Compound & Method & Remark & Young's modulus [GPa] \\
\hline
amorphous Fe60Si40 oxide & ML-r2SCAN+rVV10 & a learned potential made the glass & 72 \\
amorphous Si$_{33}$N$_{67}$ (2.558 g/cc) & ML-r2SCAN+rVV10 & a learned potential made the glass & 269 \\
amorphous 74.2TiO$_2$·25.8Al$_2$O$_3$ & ML-r2SCAN+rVV10 & a learned potential made the glass & 140 \\
amorphous 31.1Al$_2$O$_3$·48.5SnO$_2$·20.5In$_2$O$_3$ & ML-r2SCAN+rVV10 & a learned potential made the glass & 132 \\
amorphous In$_{19}$Ge$_{28}$Sb$_{10}$Te$_{43}$ & ML-r2SCAN+rVV10 & a learned potential made the glass & 31.1 \\
amorphous 25.9Nb$_2$O$_5$·49HfO$_2$·14La$_2$O$_3$·11.2SiO$_2$ & ML-r2SCAN+rVV10 & a learned potential made the glass & 94 \\
amorphous Sb$_{37}$Te$_{63}$ & ML-r2SCAN+rVV10 & a learned potential made the glass & 20.5 \\
amorphous 31.7In$_2$O$_3$·21.1La$_2$O$_3$·37.4MgO·9.8Sc$_2$O$_3$ & ML-r2SCAN+rVV10 & a learned potential made the glass & 100 \\
amorphous Sn$_{19}$Si$_{30}$S$_{51}$ & ML-r2SCAN+rVV10 & a learned potential made the glass & 21.9 \\
amorphous Al$_{0.48}$La$_{0.23}$B$_{0.16}$Si$_{0.13}$O$_{1.007}$N$_{0.372}$ & ML-r2SCAN+rVV10 & a learned potential made the glass & 107 \\
amorphous Si31Ge30Te39 & ML-r2SCAN+rVV10 & a learned potential made the glass & 39.5 \\
amorphous Fe$_{80}$B$_{11}$P$_9$ & ML-r²SCAN & a learned potential made the glass; the modulus is about 15% above a fully relaxed glass's & 156 \\